Predictions of a model fitted to DFT for possibly hypothetical materials (not first-principles results)

1. AsCsNa2S4 (C2/c): ML-r²SCAN+SOC SOC-induced conduction-band spin splitting 0.0 meV